Estimates, from a fitted model

compound | ML-estimated low-frequency dielectric constant
BaZnGe2O6: 9.7
BiHO7P2: 15.5
ordered SnI0.8Br1.2: 31.1
Mg7P6RuO24: 6.7
strontium samarium tantalum oxide Sr2SmTaO6: 26.9
HfSnO4: 15.7
Sr3Fe2Ge3O12: 11.3
lanthanum praseodymium iron oxide La2PrFeO6: 29.2
HoTiPO6: 15.1
HgCl1.92Br0.08: 11.9
SrSiP2O8: 7.6
SiPd2O6: 9.7
Li2Zn3C4O12 [P-1, no. 2]: 8.8
chromium rhenium oxide Cr0.11Re0.89O2: 21.7
Al3Cu3P9N8O18: 5.3
La2SiSn2O9: 14.7
barium calcium tantalum oxide BaCa4Ta4O15 [P-3m1, no. 164]: 34.0
Cs2RuBr5: 6.7
SrSn(AsO4)2 [C2/c, no. 15]: 9.0
Br0.25Cl0.75: 3.69
Sr2NdNbO6: 30.7
Ba2Tb0.96Ho0.04NbCe0.018O6.036 [I4/m, no. 87]: 40.0
HfZnB2O6: 12.0
lead tin telluride Pb0.95Sn0.05Te: 416